Surrogate-model predictions for known or invented materials (not calculations)

Q: What does ML-r²SCAN give for LaGa3O6 in P-6m2 (at 300 K)?
A: The lattice thermal conductivity κ_pure of isotopically pure material is 5.9 W/(m·K).